Estimates for ideal, clean interfaces

Within estimated r²SCAN+rVV10, hexagonal Nb3S4 (11-20) on tetragonal Nb21S8 (100) is found to have a work of separation of 2.2 J/m².

Within estimated r²SCAN+rVV10, RuAl (110) on an orthorhombic perovskite-type LaGaO3 (120) substrate (remark: this method failed a lab check: a work of adhesion's change between two substrates) is found to have a work of separation of 1.7 J/m².

Mg (0001) on a rutile-type RuO2 (110) substrate was studied in estimated r²SCAN+rVV10 (remark: this method has passed no lab check, and failed one on pairs that react), where its work of separation equals 3.3 J/m².

cubic TbMg (100) on orthorhombic CuSbS2 (001) was studied in estimated r²SCAN+rVV10 (remark: this method failed a lab check: work of separation), where its work of separation equals 3.7 J/m².

Within estimated r²SCAN+rVV10, hexagonal WC (11-20) on cubic PdGa (110) is found to have a work of separation of 3.5 J/m².

Within estimated r²SCAN+rVV10, cubic BP (111)B on orthorhombic Ca3SiO (110) is found to have a work of separation of 1.7 J/m².

Within estimated r²SCAN+rVV10, I4/mmm In(110) on P3121 GeO2(10-11) (remark: this method failed a lab check: work of separation) is found to have a work of separation of 1.5 J/m².

monoclinic Pt3Si (10-1) on tetragonal LaCuOS (102) was studied in estimated r²SCAN+rVV10 (remark: this method failed a lab check: work of separation), where its work of separation equals 1.6 J/m².

Ni (111) on a CrB-type NbB (010) substrate was studied in estimated r²SCAN+rVV10 (remark: this method has passed no lab check, and failed one on pairs that react), where its work of separation equals 4.7 J/m².

P6/mmm NdGa2(10-11) on P21/c Pd7Se2(10-1) was studied in estimated r²SCAN+rVV10, where its work of separation equals 3 J/m².

Within estimated r²SCAN+rVV10, Pnma GdGaO3(110) on Cmc21 Si2N2O(110) is found to have a work of separation of 2.5 J/m².

Within estimated r²SCAN+rVV10, Pm-3m MgAg(110) on Pnma NdRhO3(001) (remark: this method failed a lab check: work of separation) is found to have a work of separation of 2.6 J/m².